Li4Sn3O8 (R-3m, #166) by ML-DFT (r2SCAN) => bulk modulus 89 GPa
HfMn3NbZn3Co12 (C2/m, #12) by ML-DFT (r2SCAN) => predicted band gap 0.00 eV
CaCr4Sb12 (Im-3) by ML-DFT (r2SCAN) => mean linear thermal expansion at 300 K 14.9 ppm/K
GaAl5Te3O18 (P4_2nm, #102) by ML-DFT (r2SCAN) => formation energy -2.23 eV/atom
amorphous Si68K16Ir11B5 oxide by ML-r2SCAN+rVV10 (remark: a learned potential made the glass) => Young's modulus 48.7 GPa
NdNO4 (P6_222, #180), at 300 K by ML-DFT (r2SCAN) => isotopically pure lattice thermal conductivity 3.05 W/(m K)
TlSr2RuO6 (P21/c) by ML-DFT (r2SCAN) => formation energy -1.93 eV/atom
Mn4Ga4NiGe5 (P4/nmm) by ML-DFT (r2SCAN) => shear modulus 55 GPa
tetragonal CaHCl(001) deposited on rhombohedral LiTaO3(11-20) by ML-r2SCAN+rVV10 (remark: this method failed a lab check) => work of separation 0.60 J/m²
Ta12Al2Fe3Ge4Os(20-21) slab (P-3m1, #164) by ML-DFT (r2SCAN) => surface energy 2.47 J/m2
rhombohedral perovskite PrAlO3(11-20)/monoclinic Bi2Se3O10(100) interface by ML-r2SCAN+rVV10 with HSE06 band edges (remark: 4f levels left out) => valence offset (film less substrate) 0.71 eV
HfOs on a BAs(001) substrate by ML-r2SCAN with HSE06 band edges (remark: this method failed a lab check) => electron barrier 1.11 eV
amorphous Hf94Al6 oxynitride with 5% N by ML-DFT (r2SCAN) (remark: a learned potential made the glass) => static dielectric constant 19.3
LuMgTiH7 (C2/m), (102) surface by ML-r2SCAN+rVV10 => surface energy 1.01 J/m2
SbN2F5 (Immm, #71) by ML-r2SCAN+rVV10 (remark: without LO-TO splitting) => highest zone-center phonon 2459 cm-1
GdZrO2N (Pnma) by ML-DFT (r2SCAN) => hole mass 1.00 m_e
Bi2O(SeO3)2 (P4_2/ncm, #138) by ML-r2SCAN+rVV10 => predicted band gap 2.97 eV
NaLaTi2O6 (R3), neutral O vacancy, O-rich by ML-DFT (r2SCAN) => formation energy 5.83 eV
CrAg8Se2SF6 (Cm, #8) by ML-r2SCAN+U => plasma frequency 0.89 eV
melt-quenched amorphous SiO2-B2O3-BaO (molar ratio 63.1:19:17.9) by ML-r2SCAN+rVV10 (remark: a learned potential made the glass) => density 2.81 g/cm³
GaAl2N3 (Cm), Mg on Ga's site by ML-DD-RSH-CAM (remark: further charges may be stable) => transition level above valence band (0/-1) 1.19 eV
VPd3 on an AlSb(110) substrate by ML-r2SCAN with HSE06 band edges (remark: this method failed a lab check) => electron barrier 0.99 eV
ordered Mg8.5Cd2.5GaSe12 (Pm, #6) by ML-HSEsol => predicted band gap 1.09 eV
ZrSiS/ML MoSi2N4 contact by ML-r2SCAN+rVV10 => unrelaxed work of separation 0.32 J/m²